Machine-learning estimates, not calculations

compound & symmetry & case & theory & result \\
\hline
zinc-blende GaAs & - & nearest-neighbor pair of a N_i interstitial and carbon substituting for gallium & ML-HSE06 & binding energy (positive if they attract) (C_Ga(+1) + N_i(+1) → C_Ga–N_i(+2)) 0.85 eV \\
cubic diamond (C) & - & P on C's site next to Se on C's site & estimated HSE06 & binding energy for E_F pinned at mid-gap -1.22 eV \\
monoclinic ZrO2 & - & Ta on the Zr sublattice and one Na atom in an interstitial position side by side & ML-predicted HSE06 & neutral complex dissociation energy 0.33 eV \\
4H-SiC & - & nearest-neighbor pair of a F_i interstitial and Sb at a C site & surrogate HSE06 & binding energy of the pair in charge state +2 0.15 eV \\
α-Al2O3 & - & Sn on Al's site next to Ta on Al's site & ML-HSE06 & neutral complex dissociation energy 1.81 eV \\
In0.5Ga0.5As, with In and Ga in alternate (001) planes (the real alloy is mostly random) & - & N_As-Na_i pair & ML-estimated HSE06 & energy lowering upon pairing, N_As(0) + Na_i(+1) → N_As–Na_i(+1) -0.09 eV \\
HfZrO4 & Pc & Li occupying one Zr site with the N_O substitutional defect as its nearest neighbour, an ordered alloy & estimated HSE06 & binding energy (positive if they attract) (Li_Zr(-3) + N_O(+1) → Li_Zr–N_O(-2)) 1.15 eV \\
α-quartz SiO2 & P3221 & N_O-Be_i pair & ML-predicted HSE06 & neutral complex dissociation energy 2.79 eV \\
HfO2 & Pca21 & S on O's site next to Zr on Hf's site & ML-predicted HSE06 & pair binding energy (S_O(0) + Zr_Hf(0) → S_O–Zr_Hf(0)) 0.01 eV \\
cubic BN & - & nearest-neighbor pair of a Cr atom at an interstitial site and a La atom occupying a B site & surrogate HSE06 & pair binding energy at total charge -1 1.16 eV \\
Si & - & defect pair of an interstitial Cl atom and an interstitial vanadium atom & ML-predicted DFT-HSE06 & binding energy of the complex (neutral defects, positive = bound) 1.41 eV \\
bixbyite Sc2O3 & - & complex of Mg substituting for Sc and the V_O defect at nearest-neighbour separation & surrogate HSE06 & pair binding energy (Mg_Sc(-1) + v_O(+1) → Mg_Sc–v_O(0)) 0.46 eV \\
c-BAs & - & substitutional As on the B site paired with substitutional O on the As site at nearest-neighbour distance & ML-estimated HSE06 & binding energy (positive if they attract) (As_B(0) + O_As(0) → As_B–O_As(0)) 2.4 eV \\
wurtzite AlN & - & La substituting for Al next to S substituting for N & ML-predicted HSE06 & binding energy (positive if they attract) (between neutral defects) 0.23 eV \\
bixbyite In2O3 & Ia-3 & substitutional Mo on the In site adjacent to Br substituting for O & ML-predicted HSE06 & binding energy of the complex formed via Br_O(+1) + Mo_In(+3) → Br_O–Mo_In(+4) -1.21 eV \\
InGaZnO4 & P2/m & nearest-neighbour configuration of substitutional K on the Ga site and the Hf-on-Ga substitution, an ordered alloy & estimated HSE06 & binding energy (positive if they attract) (Hf_Ga(+1) + K_Ga(-2) → Hf_Ga–K_Ga(-1)) 0.85 eV \\